Learned estimates of DFT results for known or invented materials

an ML model of a dielectric-dependent hybrid+SOC run on Bi0.5La0.5ScO3/Pb0.5Sr0.5HfO3 heterostructure, (001) orientation, at the in-plane lattice constant of BiInO3 (remark: this method failed a lab check) finished: conduction band offset E_c(Sr0.5Pb0.5HfO3) − E_c(La0.5Bi0.5ScO3) = 0.55 eV
an ML model of a dielectric-dependent hybrid+SOC run on PbTiO3/LaY0.75Sc0.25O3 heterostructure, (001) orientation, at the in-plane lattice constant of KTaO3 (remark: this method failed a lab check) finished: conduction band offset E_c(LaSc0.25Y0.75O3) − E_c(PbTiO3) = 3.34 eV
an ML model of a dielectric-dependent hybrid+SOC run on KNbO3/PbTiO3 on PrScO3(001) (remark: this method failed a lab check) finished: conduction band offset E_c(PbTiO3) − E_c(KNbO3) = 0.40 eV
an ML model of a dielectric-dependent hybrid+SOC run on SrTaO3/SrZr0.25Hf0.75O3 on NdScO3(001) (remark: this method failed a lab check) finished: conduction band offset E_c(SrZr0.25Hf0.75O3) − E_c(SrTaO3) = 0.67 eV
an ML model of a dielectric-dependent hybrid+SOC run on β-Al1.25In0.5Ga0.25O3/β-Lu0.5Sc1.5O3 heterostructure, (001) orientation, at the in-plane lattice constant of β-Ga2O3 (remark: this method failed a lab check) finished: conduction band offset E_c(β-Sc1.5Lu0.5O3) − E_c(β-Al1.25In0.5Ga0.25O3) = 1.29 eV
an ML model of a dielectric-dependent hybrid+SOC run on KSbO3/BiGaO3 heterostructure, (001) orientation, at the in-plane lattice constant of NdGaO3 (remark: this method failed a lab check) finished: conduction band offset E_c(BiGaO3) − E_c(KSbO3) = 3.00 eV
an ML model of a dielectric-dependent hybrid+SOC run on K0.5Ag0.5SbO3/Ba0.5Pb0.5SnO3 on BaSn0.5Ge0.5O3(001) (remark: this method failed a lab check) finished: conduction band offset E_c(Ba0.5Pb0.5SnO3) − E_c(K0.5Ag0.5SbO3) = 1.63 eV
an ML model of a dielectric-dependent hybrid+SOC run on BaZr0.75Ti0.25O3/PbZr0.5Hf0.5O3 on LaScO3(001) (remark: this method failed a lab check) finished: conduction band offset E_c(PbZr0.5Hf0.5O3) − E_c(BaZr0.75Ti0.25O3) = -0.09 eV
an ML model of a dielectric-dependent hybrid+SOC run on KNb0.5Ta0.5O3/SrSnO3 heterostructure, (001) orientation, at the in-plane lattice constant of YAl0.5Sc0.5O3 (remark: this method failed a lab check) finished: conduction band offset E_c(SrSnO3) − E_c(KTa0.5Nb0.5O3) = 0.89 eV
an ML model of a dielectric-dependent hybrid+SOC run on β-Al0.25In0.25Ga1.5O3/β-Al1.5In0.25Ga0.25O3 on β-AlIn0.25Ga0.75O3(−201) (remark: this method failed a lab check) finished: conduction band offset E_c(β-Al1.5In0.25Ga0.25O3) − E_c(β-Al0.25In0.25Ga1.5O3) = 0.89 eV
an ML model of a dielectric-dependent hybrid+SOC run on SrHfO3/PbSn0.25Zr0.75O3 heterostructure, (001) orientation, at the in-plane lattice constant of SrTiO3 (remark: this method failed a lab check) finished: conduction band offset E_c(PbZr0.75Sn0.25O3) − E_c(SrHfO3) = -2.12 eV
an ML model of a dielectric-dependent hybrid+SOC run on PbGe0.75Ti0.25O3/PbTi0.75Hf0.25O3 heterostructure, (001) orientation, at the in-plane lattice constant of KTaO3 (remark: this method failed a lab check) finished: conduction band offset E_c(PbHf0.25Ti0.75O3) − E_c(PbTi0.25Ge0.75O3) = 0.04 eV
an ML model of a dielectric-dependent hybrid+SOC run on β-Al1.25In0.5Ga0.25O3/β-Al1.5In0.25Ga0.25O3 heterostructure, (−201) orientation, at the in-plane lattice constant of β-Al1.5Ga0.5O3 (remark: this method failed a lab check) finished: conduction band offset E_c(β-Al1.5In0.25Ga0.25O3) − E_c(β-Al1.25In0.5Ga0.25O3) = 0.48 eV
an ML model of a dielectric-dependent hybrid+SOC run on β-Al0.75In0.5Ga0.75O3/β-In0.5Al1.5O3 heterostructure, (001) orientation, at the in-plane lattice constant of β-Al0.75In0.25GaO3 (remark: this method failed a lab check) finished: conduction band offset E_c(β-Al1.5In0.5O3) − E_c(β-Al0.75In0.5Ga0.75O3) = 0.77 eV
an ML model of a dielectric-dependent hybrid+SOC run on KNbO3/PbZrO3 heterostructure, (001) orientation, at the in-plane lattice constant of KTa0.5Sb0.5O3 (remark: this method failed a lab check) finished: conduction band offset E_c(PbZrO3) − E_c(KNbO3) = 1.09 eV
an ML model of a dielectric-dependent hybrid+SOC run on Na0.5K0.5NbO3/KNb0.5Ta0.5O3 heterostructure, (001) orientation, at the in-plane lattice constant of Ba0.5Pb0.5Sn0.5Ti0.5O3 (remark: this method failed a lab check) finished: conduction band offset E_c(KTa0.5Nb0.5O3) − E_c(K0.5Na0.5NbO3) = 0.17 eV
an ML model of a dielectric-dependent hybrid+SOC run on β-In0.5Ga1.5O3/β-Ga2O3 on β-Ga2O3(010) (remark: this method failed a lab check) finished: conduction band offset E_c(β-Ga2O3) − E_c(β-In0.5Ga1.5O3) = 0.50 eV
an ML model of a dielectric-dependent hybrid+SOC run on BaGe0.75Hf0.25O3/Ag0.5K0.5TaO3 heterostructure, (001) orientation, at the in-plane lattice constant of LaAl0.25In0.75O3 (remark: this method failed a lab check) finished: conduction band offset E_c(K0.5Ag0.5TaO3) − E_c(BaHf0.25Ge0.75O3) = 0.30 eV
an ML model of a dielectric-dependent hybrid+SOC run on Pb0.5Sr0.5HfO3/LaScO3 heterostructure, (001) orientation, at the in-plane lattice constant of LaInO3 (remark: this method failed a lab check) finished: conduction band offset E_c(LaScO3) − E_c(Sr0.5Pb0.5HfO3) = 1.03 eV
an ML model of a dielectric-dependent hybrid+SOC run on β-Ga1.5Al0.5O3/β-AlGa0.5In0.5O3 heterostructure, (010) orientation, at the in-plane lattice constant of β-Ga2O3 (remark: this method failed a lab check) finished: conduction band offset E_c(β-AlIn0.5Ga0.5O3) − E_c(β-Al0.5Ga1.5O3) = -0.44 eV
an ML model of a dielectric-dependent hybrid+SOC run on β-Ga0.5Al1.5O3/β-Ga1.25Al0.75O3 heterostructure, (010) orientation, at the in-plane lattice constant of β-Al0.5Ga1.5O3 (remark: this method failed a lab check) finished: conduction band offset E_c(β-Al0.75Ga1.25O3) − E_c(β-Al1.5Ga0.5O3) = -0.72 eV
an ML model of a dielectric-dependent hybrid+SOC run on LaAl0.75Sc0.25O3/Ba0.5Sr0.5TiO3 on LaGaO3(001) (remark: this method failed a lab check) finished: conduction band offset E_c(Ba0.5Sr0.5TiO3) − E_c(LaAl0.75Sc0.25O3) = -2.49 eV
an ML model of a dielectric-dependent hybrid+SOC run on NaSb0.75Ta0.25O3/SrSn0.25Hf0.75O3 heterostructure, (001) orientation, at the in-plane lattice constant of KTaO3 (remark: this method failed a lab check) finished: conduction band offset E_c(SrHf0.75Sn0.25O3) − E_c(NaTa0.25Sb0.75O3) = 3.07 eV
an ML model of a dielectric-dependent hybrid+SOC run on LaInO3/KTaO3 heterostructure, (001) orientation, at the in-plane lattice constant of NdGaO3 (remark: this method failed a lab check) finished: conduction band offset E_c(KTaO3) − E_c(LaInO3) = -1.64 eV
an ML model of a dielectric-dependent hybrid+SOC run on LaGaO3/La0.5Y0.5Al0.75Sc0.25O3 heterostructure, (001) orientation, at the in-plane lattice constant of SrTiO3 (remark: this method failed a lab check) finished: conduction band offset E_c(La0.5Y0.5Al0.75Sc0.25O3) − E_c(LaGaO3) = 1.09 eV
an ML model of a dielectric-dependent hybrid+SOC run on β-AlIn0.25Ga0.75O3/β-Al0.75In0.5Ga0.75O3 on β-Al0.5Ga1.5O3(−201) (remark: this method failed a lab check) finished: conduction band offset E_c(β-Al0.75In0.5Ga0.75O3) − E_c(β-AlIn0.25Ga0.75O3) = -0.47 eV
an ML model of a dielectric-dependent hybrid+SOC run on SrHf0.5Ti0.5O3/SrSn0.5Ge0.5O3 on Sr0.5Pb0.5Hf0.5Sn0.5O3(001) (remark: this method failed a lab check) finished: conduction band offset E_c(SrSn0.5Ge0.5O3) − E_c(SrHf0.5Ti0.5O3) = -1.75 eV
an ML model of a dielectric-dependent hybrid+SOC run on La0.5Bi0.5Al0.75Sc0.25O3/Na0.5K0.5TaO3 heterostructure, (001) orientation, at the in-plane lattice constant of AgTa0.25Sb0.75O3 (remark: this method failed a lab check) finished: conduction band offset E_c(K0.5Na0.5TaO3) − E_c(La0.5Bi0.5Al0.75Sc0.25O3) = -0.79 eV
an ML model of a dielectric-dependent hybrid+SOC run on KTaO3/Ba0.5Pb0.5Hf0.75Ti0.25O3 heterostructure, (001) orientation, at the in-plane lattice constant of BiInO3 (remark: this method failed a lab check) finished: conduction band offset E_c(Ba0.5Pb0.5Hf0.75Ti0.25O3) − E_c(KTaO3) = 0.62 eV
an ML model of a dielectric-dependent hybrid+SOC run on SrTi0.25Zr0.75O3/KTaO3 heterostructure, (001) orientation, at the in-plane lattice constant of SrSn0.5Ti0.5O3 (remark: this method failed a lab check) finished: conduction band offset E_c(KTaO3) − E_c(SrZr0.75Ti0.25O3) = -0.88 eV
an ML model of a dielectric-dependent hybrid+SOC run on PbTiO3/KTa0.5Nb0.5O3 on K0.5Ag0.5Ta0.75Sb0.25O3(001) (remark: this method failed a lab check) finished: conduction band offset E_c(KTa0.5Nb0.5O3) − E_c(PbTiO3) = -0.19 eV
an ML model of a dielectric-dependent hybrid+SOC run on β-Lu0.75Al1.25O3/β-In0.5Al1.5O3 heterostructure, (−201) orientation, at the in-plane lattice constant of β-Ga2O3 (remark: this method failed a lab check) finished: conduction band offset E_c(β-Al1.5In0.5O3) − E_c(β-Al1.25Lu0.75O3) = -0.76 eV